Estimates, from a fitted model

Columns: ML-estimated formation enthalpy [eV/atom]; ML-estimated thermal conductivity κ [W/(m K)]; ML-estimated Debye temperature θ_D [K]
Sr3WS6 [R-3] | -1.6 1.1 235
Ti4Si | -0.43 13 474
Zn3CuCl8 | -1.3 1.5 190
Bi3H2 | 0.13 12 122
tetrachlorostannane | -1.1 1.3 135
HfPb2 [Cmcm] | -0.21 9 166
GaHf3 [Pm-3n] | -0.35 13 261
Na2HF3 | -2.6 4.4 385
CsMgH3 | -0.35 3.0 285
HoSeBr | -2.1 2.3 173
Tb3Yb2Ho3B2O15 | -3.7 2.9 413
NbAl1.02Cu0.98 | -0.33 17 418
sodium hexafluorostannate(IV) [P-3m1] | -2.9 3.5 297
CaAs2 | -0.77 2.0 288
BaMg4Mn | -0.03 4.5 254
Cs2NdAgCl6 | -2.2 0.44 168
CsAgSe | -0.8 0.59 142
AlBi3S3I6 | -0.53 0.46 125
Ta2CuO6 | -2.6 4.9 435
Li3InF6 | -3.0 2.8 430
Ho0.01Gd0.99CoO2.968 | -2.6 5.1 470
Si2Cl2O11 | -0.9 4.4 428
Ti0.87Fe1.13O3 | -2.5 3.4 523
Er2CI2 | -1.2 2.2 181
Li4Si3Ag2N6 | -0.9 4.1 565
ReAgS4 | -0.32 2.1 201
HgRh | 0.00 63 225
Rb12Zr2Sn3O16 | -2.2 1.2 268
LaPt0.7B1.3 | -0.76 10 275
Tb2Ti2Se7 | -1.6 0.78 243
In4Pb | -0.04 37 100
ClN6 | 0.58 2.1 199